# Values estimated by a neural network for known or invented materials (not calculations)

Calculations on F₆PtSr in R3̄, no. 148 with ML-r²SCAN+rVV10, averaged at 300 K yield a ⟨m_h*⟩ of 8.9 m_0.